Surrogate-model predictions

When CaAg(010) [Cmcm]/LuIr$_{2}$(111) [Fd$\bar{3}$m] is calculated with surrogate r²SCAN+rVV10, the interfacial work of separation is 2.9 J/m².
We ran surrogate r²SCAN+rVV10 on Pt$_{3}$Te$_{4}$(0001) [R$\bar{3}$m]/Nb$_{2}$AlC(0001) [P6$_{3}$/mmc] and found that its interfacial work of separation is 2.6 J/m².
When P42/mnm CoGa3(111) on Fm-3m VH2(111) is calculated with surrogate r²SCAN+rVV10, the interfacial work of separation is 2 J/m².
When silica(01$\bar{1}$1) [P3$_{2}$21]/rubidium chloride (110) [Fm$\bar{3}$m] is calculated with surrogate r²SCAN+rVV10, the interfacial work of separation is 0.8 J/m².
We ran surrogate r²SCAN+rVV10 on ditungsten carbide (010) [Pbcn]/copper diselenide (010) [Pnnm] and found that its interfacial work of separation is 2.7 J/m².
When Nb$_{3}$S$_{4}$(10$\bar{1}$0) [P6$_{3}$/m]/aluminum(111) [Fm$\bar{3}$m] is calculated with surrogate r²SCAN+rVV10, the interfacial work of separation is 1.6 J/m².
When a titanium(0001) coating on lanthanum gallate (010) is calculated with surrogate r²SCAN+rVV10 (remark: this method failed a lab check: a work of adhesion's change between two substrates), the interfacial work of separation is 4.9 J/m².
We ran surrogate r²SCAN+rVV10 on a silver(001) coating on magnesium silicon nitride (100) (remark: this method failed its lab check) and found that its interfacial work of separation is 1.3 J/m².
We ran surrogate r²SCAN+rVV10 on ThRh$_{3}$(111) [Pm$\bar{3}$m]/sodium(100) [Im$\bar{3}$m] and found that its interfacial work of separation is 1.3 J/m².
When zirconium(0001) [P6$_{3}$/mmc]/lithium(111) [Im$\bar{3}$m] is calculated with surrogate r²SCAN+rVV10, the interfacial work of separation is 1.8 J/m².
We ran surrogate r²SCAN+rVV10 on germanium(100) [Fd$\bar{3}$m]/indium monoselenide (0001) [R3m] and found that its interfacial work of separation is 0.4 J/m².
When cobalt aluminide (110) [Pm$\bar{3}$m]/palladium(100) [Fm$\bar{3}$m] is calculated with surrogate r²SCAN+rVV10, the interfacial work of separation is 4.5 J/m².
When aluminum(100) [Fm$\bar{3}$m]/zirconium nitride (100) [Fm$\bar{3}$m] is calculated with surrogate r²SCAN+rVV10, the interfacial work of separation is 1.7 J/m².
When a beryllium(0001) coating on tetragonal zirconia-type zirconia(101) is calculated with surrogate r²SCAN+rVV10 (remark: this method failed a lab check: a work of adhesion's change between two substrates), the interfacial work of separation is 1.4 J/m².
We ran surrogate r²SCAN+rVV10 on aluminum(110) [Fm$\bar{3}$m]/Ca$_{3}$VN$_{3}$(001) [Cmcm] (remark: this method failed a lab check: work of separation) and found that its interfacial work of separation is 1.5 J/m².
We ran surrogate r²SCAN+rVV10 on Fm-3m ZrB12(100) on P-31m CaSb2O6(10-12) (remark: this method failed a lab check: work of separation) and found that its interfacial work of separation is 2 J/m².
When hafnium(10$\bar{1}$1) [P6$_{3}$/mmc]/cesium chloride (110) [Pm$\bar{3}$m] is calculated with surrogate r²SCAN+rVV10 (remark: this method failed a lab check: work of separation), the interfacial work of separation is 0.8 J/m².
When tantalum nitride (11$\bar{2}$0) [P$\bar{6}$m2]/Ti$_{3}$InN(100) [Pm$\bar{3}$m] is calculated with surrogate r²SCAN+rVV10, the interfacial work of separation is 3.8 J/m².
We ran surrogate r²SCAN+rVV10 on ditungsten carbide (010) [Pbcn]/scandium tantalate (010) [P2/c] (remark: this method failed a lab check: work of separation) and found that its interfacial work of separation is 2.8 J/m².
When Nb$_{2}$B$_{3}$(010) [Cmcm]/arsenic(0001) [R$\bar{3}$m] is calculated with surrogate r²SCAN+rVV10, the interfacial work of separation is 2.4 J/m².
We ran surrogate r²SCAN+rVV10 on Fm-3m Ir2P(111) on Pm-3m Pd3Sn(100) and found that its interfacial work of separation is 3.4 J/m².
When zirconium diboride (10$\bar{1}$1) [P6/mmm]/SmRh(100) [Pm$\bar{3}$m] is calculated with surrogate r²SCAN+rVV10, the interfacial work of separation is 4.2 J/m².
When TaMoN(001) [P4/nmm]/potassium chloride (110) [Fm$\bar{3}$m] is calculated with surrogate r²SCAN+rVV10 (remark: this method failed a lab check: work of separation), the interfacial work of separation is 0.5 J/m².
When silver tetrafluoroaurate (100) [I4/mcm]/silver chloride (100) [Fm$\bar{3}$m] is calculated with surrogate r²SCAN+rVV10, the interfacial work of separation is 0.6 J/m².